Estimates for ideal, clean interfaces

[ML-r2SCAN+rVV10] CoSi2(111) on top of TmAu(111): separation work = 2.9 J/m^2
[ML-r2SCAN+rVV10] P4/nmm PrOBr(001) on F-43m ZnTe(110): separation work = 0.2 J/m^2